Estimates, from a fitted model

compound | ML-estimated highest optical phonon frequency [cm^-1]
Ru2PtO2 = 605
I1 Nd1 Te1 = 160
TbFeSi3 = 442
Ag1 Ba2 Ge3 = 223
Rb3Cd2Cl7 = 256
O3 Tb1 Y1 (Pnma) = 621
Cl1 H4 In1 O4 = 3333
Hf2 P2 Pt1 (P-3m1) = 391
K2NaIn0.95Ce0.05F6 = 527
K2 O4 Y1 = 793
Y5Ir2O12 = 734
Dy2 Mo3 O12 (C2/c) = 954
HoMnB5O10 = 1368
B2 Lu2 Mn1 O1 = 735
Cl3 La3 Mg1 Mo2 O10 = 875
CaMg0.8Fe0.2SiO4 = 988
InSb0.92Ge0.08 (F-43m) = 199
H5Te2BiC4O14 = 2542
RbNbSi3O9 (P-6c2) = 1156
Fe2 O12 Se3 = 971
Ag1 S2 = 481
C2 Pd1 = 1330
Be4Al6P11N27 = 1148
Ag1 Al1 O8 Te2 = 877
Bi5 I4 K3 O19 = 739
Cl2O5 = 1194
Zn0.98Co0.02MnO3 = 661
V4C2O13 (P21/c) = 1631
Al0.4Sc0.6HO2 = 2298
SrIn = 118
N0.9Zn0.1 = 2350
C6 Cs2 Hf1 Mn1 N6 = 2124